These notes report only estimates from a machine-learned model of what the named methods would give, not calculations or measurements. Some random noise has been added.

With exchange and correlation described by ML-predicted HSE06, the binding energy (energy released when two neutral defects form a neutral pair) for monolayer MoTe2 containing substitutional Si on the Mo site and the Li adatom as nearest neighbours is about 1.8 eV.
The short answer is that the ML-predicted HSE06 pair dissociation energy (energy needed to split the neutral pair into isolated neutral defects) for the 1NN complex of the Te-on-O substitution with the Zr interstitial in rutile TiO2 is -0.98 eV.
The value we adopt for the ML-predicted HSE06 pair binding energy (energy of the isolated neutral defects minus that of the neutral pair) of BAs containing substitutional O on the As site and P occupying one As site as nearest neighbours is 0.52 eV.
System: Te occupying one C site paired with the Pt-on-Si substitution at nearest-neighbour distance in 3C-SiC; functional: ML-predicted HSE06; complex binding energy (sum of the two neutral formation energies minus that of the neutral pair): about 3.2 eV.
For the pair binding energy (energy of the isolated neutral defects minus that of the neutral pair) of Hf occupying one Al site paired with the Zr_i defect at nearest-neighbour distance in LaAlO3 (R-3c), ML-predicted HSE06 yields about 0.6 eV.
Using ML-predicted HSE06, we find that the defect binding energy (pair and separate parts all uncharged, positive means bound) for the V_Te defect and Sc substituting for Te side by side in monolayer MoTe2 is about 0.4 eV.
Result for a complex of one Hf atom in an interstitial position and one Mn atom in an interstitial position at nearest-neighbour separation in zircon, ZrSiO4, ML-predicted HSE06 level, binding energy (cost of moving the two defects far apart, all species neutral): about 0.4 eV.
In the ML-predicted HSE06 description of C occupying one O site immediately neighbouring the Se-on-O substitution in Ga2O3 (C2/m) (remark: all defects neutral), the binding energy is 0.9 eV.
We report the ML-predicted HSE06 complex binding energy (sum of the two neutral formation energies minus that of the neutral pair) for a pair of adjacent defects in rhombohedral LaAlO3 comprising a single Nb atom replacing Al and Y substituting for La as 0.37 eV.
Modelling a single Ta interstitial with the Si-on-P substitution as its nearest neighbour in InP with ML-predicted HSE06, one finds that the binding energy (neutral pair relative to its separate neutral parts, positive if bound) is 2.1 eV.
If you need the pair binding energy (energy of the isolated neutral defects minus that of the neutral pair) for the Ga vacancy adjacent to the Ag_Ga substitutional defect in In0.5Ga0.5As, with In and Ga in alternate (001) planes (the real alloy is mostly random), ML-predicted HSE06 gives 0.46 eV.
